Estimates for ideal, clean interfaces

Fddd TiSi2(111)/I4/mmm WSi2(001) junction by ML-r²SCAN+rVV10 -> ideal work of separation (W_sep) 2.8 J/m2
Im-3m Fe(110)/P4/mbm Nb3B2(100) junction by ML-r²SCAN+rVV10 -> ideal work of separation (W_sep) 5.1 J/m2
P21/m HfS3(001) on P2/c Lu2WO6(001) by ML-r²SCAN+rVV10 -> ideal work of separation (W_sep) 0.5 J/m2
P-3m1 BaMg2Bi2(10-11)/Fddd RuGa2(111) junction by ML-r²SCAN+rVV10 -> ideal work of separation (W_sep) 1.3 J/m2
P63/mmc NiAs(10-10) on C2/m NbTe2(20-1) by ML-r²SCAN+rVV10 -> ideal work of separation (W_sep) 0.5 J/m2
P6_3/mmc Ti2AlN(0001)/Pm-3m NiAl(110) junction by ML-r²SCAN+rVV10 -> ideal work of separation (W_sep) 4.6 J/m2
Pm-3n Mo3Si(110)/Ia-3 Sc2O3(110) junction by ML-r²SCAN+rVV10 (remark: this method failed a lab check: work of separation) -> ideal work of separation (W_sep) 2.2 J/m2
Pnnm FeSe2(010) on Fd-3m C(100) by ML-r²SCAN+rVV10 -> ideal work of separation (W_sep) 1.8 J/m2
P6_3/mmc TiSe(10-10)/I4/mmm Pt2Si(112) junction by ML-r²SCAN+rVV10 -> ideal work of separation (W_sep) 1.4 J/m2
Pm-3m RuAl(100)/R-3m CuAlO2(01-12) junction by ML-r²SCAN+rVV10 (remark: this method failed a lab check: work of separation) -> ideal work of separation (W_sep) 2 J/m2
P21/c Ag2SiS3(001) on Fm-3m BaSe(100) by ML-r²SCAN+rVV10 -> ideal work of separation (W_sep) 0.7 J/m2
P-3m1 NiTe2(0001)/Pm-3m LaB6(111) junction by ML-r²SCAN+rVV10 -> ideal work of separation (W_sep) 0.7 J/m2
Pmn2_1 Ag3PS4(010)/P4_2/mnm MgH2(110) junction by ML-r²SCAN+rVV10 -> ideal work of separation (W_sep) 0.7 J/m2
I-4 Zr3Te(101)/Fm-3m Th(110) junction by ML-r²SCAN+rVV10 -> ideal work of separation (W_sep) 2.3 J/m2
I4/mcm TlInTe2(110)/I-42d AgAlSe2(110) junction by ML-r²SCAN+rVV10 -> ideal work of separation (W_sep) 0.8 J/m2
Fm-3m Pt(111)/R-3 YI3(0001) junction by ML-r²SCAN+rVV10 (remark: this method failed a lab check: work of separation) -> ideal work of separation (W_sep) 0.6 J/m2
Im-3m Nb(110)/R-3m RbSmSe2(0001) junction by ML-r²SCAN+rVV10 (remark: this method failed a lab check: work of separation) -> ideal work of separation (W_sep) 0.3 J/m2
P4_2/mnm IrO2(110)/P2_1/m HfSe3(001) junction by ML-r²SCAN+rVV10 (remark: this method failed a lab check: work of separation) -> ideal work of separation (W_sep) 0.7 J/m2
Fm-3m Pt(110)/P4/nmm BiOCl(001) junction by ML-r²SCAN+rVV10 (remark: this method failed a lab check: work of separation) -> ideal work of separation (W_sep) 0.7 J/m2
R-3m LaCuO2(01-12)/R-3c LaAlO3(01-12) junction by ML-r²SCAN+rVV10 -> ideal work of separation (W_sep) 1.1 J/m2
B-terminated W2B(001)–Rh(111) interface by ML-r²SCAN+rVV10 (remark: this method has passed no lab check, and failed one on pairs that react) -> separation work 4.9 J/m2
P6_3/mmc RhTe(10-10)/P-3m1 Ta2C(01-11) junction by ML-r²SCAN+rVV10 -> ideal work of separation (W_sep) 2.2 J/m2
P-3m1 Ta2C(01-11)/P2_1/c Bi2O3(010) junction by ML-r²SCAN+rVV10 (remark: this method failed a lab check: work of separation) -> ideal work of separation (W_sep) 1.6 J/m2
Fd-3m C(111)/Pnnm OsSb2(010) junction by ML-r²SCAN+rVV10 -> ideal work of separation (W_sep) 3.1 J/m2